Machine-learning estimates for possibly hypothetical materials:

formula	space group	system	theory	remark	result
Nb15Al3Ga2	P42/m	-	ML-r2SCAN meta-GGA	-	predicted band gap 0.00 eV
aluminum titanate (Al$_{2}$TiO$_{5}$)	Cmcm	oxygen-site fluorine ($\mathrm{F_{O}}$), in the growth limit that most favours this defect	ML-r²SCAN with HSE06 band edges	further charges may be stable	formation energy with Fermi level in mid gap -0.84 eV
C$_{44}$H$_{30}$N$_{4}$	P$\bar{1}$	-	ML-r²SCAN+rVV10	-	hole mass 4.8 m_e
Pd(NO3)2	P21/c	(001) surface, from the bulk band edges	ML-HSE06 hybrid DFT	-	ionization energy 8.28 eV
Sr$_{3}$Ga$_{7}$Ge$_{2}$PdRh	Cmc2$_{1}$	-	ML-r2SCAN meta-GGA	-	predicted band gap 0.00 eV
Hf3O3N2	Cm	at 300 K	ML-r2SCAN meta-GGA	-	isotopically pure lattice thermal conductivity 14.3 W/(m K)
interface between Pt$_{5}$Ga$_{3}$ and AlN(10$\bar{1}$0)	-	-	ML-r2SCAN meta-GGA	-	interface energy 1.68 J/m²
ordered Mg$_{0.8}$Cd$_{0.2}$S	R3m	-	ML-HSE06 hybrid DFT	-	predicted band gap 3.30 eV
thorium triselenide (ThSe$_{3}$)	P2$_{1}$/m	at T = 300 K	ML-r²SCAN+rVV10	-	isotopically pure lattice thermal conductivity 2.86 W/(m K)
K$_{3}$Al$_{2}$As$_{3}$	P2$_{1}$/m	potassium-site sodium ($\mathrm{Na_{K}}$), in the growth limit that most favours this defect	ML-r²SCAN+rVV10 with HSE06 band edges	further charges may be stable	formation energy with Fermi level in mid gap 0.05 eV
amorphous Al81Hf19 oxynitride with 33% N	-	-	ML-r²SCAN with HSE06's shift	a learned potential made the glass; this method failed a lab check	predicted Tauc gap 4.36 eV
Na on 4H-SiC(000-1)	-	-	ML-r²SCAN with HSE06 band edges	this method failed a lab check	electron barrier 3.00 eV
Ti4VAu3	P-31m	(2-1-12) surface	ML-r2SCAN meta-GGA	-	surface energy 1.75 J/m2
AlMoO$_{4}$	Cmmm	(201)-oriented surface, from the bulk band edges	ML-r²SCAN+U	-	ionization energy 6.97 eV
bilayer Mn2Ga2S5	-	-	ML-r²SCAN+rVV10	this method failed a lab check	work of separation 0.273 J/m²
LaGa2Al	Cmcm	-	ML-r2SCAN meta-GGA	-	plasma frequency 3.60 eV
Sr$_{2}$ZnS$_{3}$	Pnma	neutral zinc vacancy defect ($\mathrm{Vac_{Zn}}$), Zn-rich limit	ML-r2SCAN meta-GGA	-	formation energy 3.60 eV
F-43m AlAs(110) on Fm-3m K2O(110)	-	-	ML-r²SCAN+rVV10 with HSE06 band edges	-	valence offset (film less substrate) 1.30 eV
Au$_{8}$Co$_{3}$Ga	P4/mmm	(201)-oriented surface	ML-r2SCAN meta-GGA	-	surface energy 1.03 J/m2
CaCd on amorphous Al2O3 with 7 O/nm² between them	-	-	ML-r2SCAN meta-GGA	a learned potential made the glass; this method failed a lab check	effective work function 3.71 eV
CaBrO$_{4}$Cl	C2/m	-	ML-r2SCAN meta-GGA	-	hole mass 5.3 m_e
1L WSSe (S side down) contacted by In(101)	-	-	ML-r²SCAN+rVV10 with HSE06 band edges	this method failed a lab check	electron barrier 0.25 eV
Nb$_{5}$Sn$_{3}$As$_{2}$	R$\bar{3}$m	(01$\bar{1}$2)-oriented surface	ML-DFT (PBEsol)	-	work function 4.35 eV
film of Mo(111) on MgTi$_{2}$O$_{5}$(001)	-	-	ML-r²SCAN+rVV10 with HSE06 band edges	this method failed a lab check	electron barrier 0.62 eV